ML-r2SCAN predicts that MgZnIn3Sn2P19(1 0 -1) (P21) has a γ_surf of 0.62 J m⁻².
ML-r2SCAN+rVV10 gives Pd4Se (110) on top of Ga2AsP (001) [zincblende (100)] (remark: this method failed a lab check) a work per unit area to separate the interface into two free surfaces of 2.69 J m⁻².
ML-r2SCAN gives Sc3Co4Zn2Ni3(0001) (P-3m1) a γ_surf of 1.84 J m⁻².
ML-r2SCAN with HSE06's shift predicts that amorphous Sb-Te-Se (36 at.% Te and 27 at.% Se, balance Sb) (remark: a learned potential made the glass; this method failed a lab check) has an estimated optical gap E_opt from Tauc extrapolation of 0.87 eV.
ML-r2SCAN+rVV10 gives CsDyCdTe3 (Cmcm) (remark: without LO-TO splitting) a highest phonon wavenumber at q = 0 (without LO–TO splitting) of 167 cm-1.
ML-r2SCAN+rVV10 gives CsGaAsH(11-20) (P3m1) an ionization energy of 3.68 eV.
ML-HSE06 on a learned potential's paths predicts that Ra migration by the vacancy mechanism in RaTiN2 (Cmce) (charge: 2, path: the easiest) has an activation barrier for hopping of 1.17 eV.
ML-r2SCAN gives HfSc2Zn9P3N(11-20) (R3) a workfunction of 4.05 eV.
ML-RPBE gives Zn13InAsS13(2-1-13) (R3) an OH adsorption energy (RPBE) of 0.77 eV.
ML-r2SCAN with HSE06 band edges predicts that interstitial Sn in HfSnO4 (Cmmm) (in the growth that favours it most) (remark: further charges may be stable) has an energy of defect formation with the Fermi level at the gap centre of 2.05 eV.
ML-r2SCAN gives Mo-doped Ir at 650 K a free energy of solute segregation to grain boundaries of -0.15 eV.
ML-r2SCAN gives Ru3Au2Al4(1 1 0) (I4/mmm) a γ_surf of 1.80 J m⁻².